Machine-learning estimates for materials that may not exist

compound & space group & system & functional & remark & result \\
\hline
Si$_{3}$N$_{4}$ (silicon nitride) & I$\bar{4}$2m & interstitial N & ML-DD-RSH-CAM & further charges may be stable & transition level above valence band (+1/0) 2.27 eV \\
Ga$_{7}$PtBa$_{2}$ & P$\bar{4}$m2 & - & ML-r2SCAN meta-GGA & - & formation energy -0.56 eV/atom \\
NaTi4Cu2AgO12 & C2/c & - & ML-r²SCAN+U & - & shear modulus 72 GPa \\
Sr5Ni2Cd5 & C2/m & - & ML-r2SCAN meta-GGA & - & plasma frequency 3.19 eV \\